Values estimated by a neural network for known or invented materials (not calculations)

ML-r2SCAN+rVV10 with HSE06 band edges run on MoSe2 monolayer in contact with IrTe2 (remark: this method failed a lab check) finished: electron barrier = 0.98 eV
ML-r2SCAN+rVV10 with HSE06 band edges run on MoSSe monolayer (Se side down) in contact with graphite (remark: this method failed a lab check) finished: electron barrier = 0.88 eV